These calculated values have been blurred a little, so none is exact.

The entry for the Mg_In-Mo_In associate in bixbyite diindium trioxide (Ia-3) records the approximate HSE06 transition level below conduction band (+2/+1) as about 0.09 eV.
The approximate r2SCAN energy relative to the main interface site (in place of As, in the second atomic layer of Al0.5Ga0.5As) for Se incorporated on the As sublattice at the Al0.5Ga0.5As-on-GaAs(001) interface (sheet concentration of 1.56×10¹⁴ atoms/cm²) is about 0.01 eV.
The short answer is that the approximate HSE06 binding energy (positive if they attract) (between neutral defects) for B on Si's site next to Zn on Si's site in diamond cubic Si (Fd-3m) is about 0.7 eV.
As for the C-doped Mo Σ5(310) GB (tight-site substitution), the segregation energy per defect with approximate r2SCAN (Ansatz, on a learned potential's structure, mesh ang: 32) comes out at about -2.65 eV.
With the approximate dielectric-dependent hybrid with spin–orbit coupling functional, the hole barrier from the first layer into the second for LaGa0.75Sc0.25O3/Ba0.5Sr0.5TiO3 on SrTiO3(001) works out to about -0.23 eV.
In this work, the segregation energy from the bulk for a substitutional gallium impurity at the a-Ti0.50(Si,Ge)0.50-on-Si0.5Ge0.5 contact (sample 4, atomic plane 3, Si site 1, first shell of 3 Ge and 1 Si) at the approximate HSE06 with spin–orbit coupling level is about -0.9 eV.
In approximate r2SCAN with hybrid band edges, the hole barrier associated with amorphous Zr0.6Hf0.4O2 on GaP (remark: a learned potential made the glass; this method failed its lab check) is about 2.3 eV.
For S at void site 1 (neighbors: 1 Ti, 3 Ge, 3 Si) in the film of an a-Ti0.50(Si,Ge)0.50/Si0.5Ge0.5 contact (wide sample 3), the segregation energy from the bulk at the approximate r2SCAN (Ansatz, on VASP's structure) level of theory is about -2.07 eV.
The approximate HSE06 data give the migration barrier (along [0 0 1]) for migration of the Mn interstitial in zircon-type hafnium(IV) silicate (+3 charge state, unpaired electrons: 4) as 0.37 eV.
For Hf in Au at 850 K, the segregation energy at the deepest site expected from approximate r2SCAN is -0.21 eV.
Approximate HSE06 predicts the binding energy (positive if they attract) (F_O(-1) + v_O(0) → F_O–v_O(-1)) for the F_O-Vac_O associate in theta-aluminum(III) oxide (C2/m) to be about 0.47 eV.
